Estimated by a model fitted to DFT

Compound  Method  Remark  Interfacial work of separation [J m⁻²]
Ni(111) on MgAl2O4(001) (spinel structure)  surrogate r2SCAN+rVV10  this method failed a lab check: a work of adhesion's change between two substrates  1.12
Mo(110) on Ga2O3(11−20) (corundum structure)  surrogate r2SCAN+rVV10  this method failed a lab check: a work of adhesion's change between two substrates  2.79
Fm-3m Au(110) on Fm-3m Co2MnSi(110)  surrogate r2SCAN+rVV10  -  2.98
cubic NaBr(100)/orthorhombic SrCaSi(001) interface  surrogate r2SCAN+rVV10  -  0.54
hexagonal VB₂(101̄1)/body-centered cubic W(100) interface  surrogate r2SCAN+rVV10  -  4.83
tetragonal HgCdTe₂(112) [zincblende (110)]/ε-GaSe(0001) interface  surrogate r2SCAN+rVV10  -  0.19
hexagonal Sm(0001)/orthorhombic PtGe(001) interface  surrogate r2SCAN+rVV10  -  3.24
monoclinic Pt₃Si(110)/tetragonal ScPO₄(110) interface  surrogate r2SCAN+rVV10  this method failed a lab check: work of separation  0.84
B2 PrCd(110)/trigonal Er₂O₂Se(011̄1) interface  surrogate r2SCAN+rVV10  this method failed a lab check: work of separation  1.29
hexagonal YSi₂(101̄0)/tetragonal SrS₂(001) interface  surrogate r2SCAN+rVV10  this method failed a lab check: work of separation  1.42
bct In(110)/rhombohedral RbHoS₂(0001) interface  surrogate r2SCAN+rVV10  this method failed a lab check: work of separation  0.25
P-3m1 SrMg2As2(10-11) on P212121 BeO2H2(101)  surrogate r2SCAN+rVV10  -  0.5
orthorhombic perovskite-type YAlO₃(001)/Sr(111) interface  surrogate r2SCAN+rVV10  this method failed a lab check: a work of adhesion's change between two substrates  0.99
Pm-3m LaSn3(110) on Fddd InOF(011)  surrogate r2SCAN+rVV10  this method failed a lab check: work of separation  1.64
orthorhombic BaCl₂(001)/rhombohedral RbErS₂(0001) interface  surrogate r2SCAN+rVV10  -  0.25
P63/mmc Mo2GaC(0001) on I41/a BaAu2O4(110)  surrogate r2SCAN+rVV10  this method failed a lab check: work of separation  3.87
orthorhombic Pd₇Se₄(100)/tetragonal TaAs(001) interface  surrogate r2SCAN+rVV10  -  3.56
cubic LiZn(111)/monoclinic HfZrO₄(001) [ferroelectric hafnia (100)] interface  surrogate r2SCAN+rVV10  this method failed a lab check: work of separation  1.24
Pm-3m Ni3Ge(110) on Fd-3m C(110)  surrogate r2SCAN+rVV10  this method failed a lab check: work of separation  5.09
rock-salt ThGe(100)/cubic BaZrO₃(100) interface  surrogate r2SCAN+rVV10  this method failed a lab check: work of separation  1.69
P42/mnm V8N(100) on P63/mmc Hf2S(0001)  surrogate r2SCAN+rVV10  -  4.44
Ca(001) on CoSi2(110) (fluorite structure)  surrogate r2SCAN+rVV10  this method has passed no lab check, and failed one on pairs that react  2.31
Al₂O₃(011̄2) (corundum type)/Sc(0001) interface  surrogate r2SCAN+rVV10  this method failed a lab check: a work of adhesion's change between two substrates  1.98
wolframite-type InTaO₄(1̄11)/CoAl(110) interface  surrogate r2SCAN+rVV10  this method failed a lab check: a work of adhesion's change between two substrates  1.46
delafossite PtCoO₂(0001)/B1 LiF(100) interface  surrogate r2SCAN+rVV10  this method failed a lab check: work of separation  0.98
MnP-type NiSi(210)/Au(111) interface  surrogate r2SCAN+rVV10  this method has passed no lab check, and failed one on pairs that react  2.55
Fm-3m Pd(111) on P21/c Ca3WO6(10-1)  surrogate r2SCAN+rVV10  this method failed a lab check: work of separation  1.4
cubic ZrN(100)/TiO₂(100) (P4₂/mnm) interface  surrogate r2SCAN+rVV10  this method failed a lab check: work of separation  1.6
Ti-terminated 211 MAX-type Ti₂AlC(0001)/Pd(001) interface  surrogate r2SCAN+rVV10  this method has passed no lab check, and failed one on pairs that react  5.84
P63/mmc Mg(0001) on P63/mmc Os(10-11)  surrogate r2SCAN+rVV10  -  3.48
inverse perovskite Ti₃InN(111)/hexagonal YCuO₂(101̄0) interface  surrogate r2SCAN+rVV10  this method failed a lab check: work of separation  2.24
Im-3m Nb(110) on Pnma Sr2Sn(101)  surrogate r2SCAN+rVV10  this method failed a lab check: work of separation  1.83